# Values estimated by a neural network for possibly hypothetical materials (not first-principles results)

Within ML-r²SCAN+rVV10, C4H18B10N2 in C2/c is found to have an electron effective mass of 5.7 m_e.

Sr10MgZrSi4N14 in C2/m was studied in ML-r2SCAN meta-GGA, where its electron effective mass equals 0.71 m_e.

francium sodium zinc oxide (FrNa5Zn2O5) in Cm was studied in ML-r2SCAN meta-GGA, where its electron effective mass equals 0.34 m_e.

cesium manganese chloride (Cs4Mn3Cl10) in I4/mmm was studied in ML-r²SCAN+U+rVV10, where its electron effective mass equals 1.71 m_e.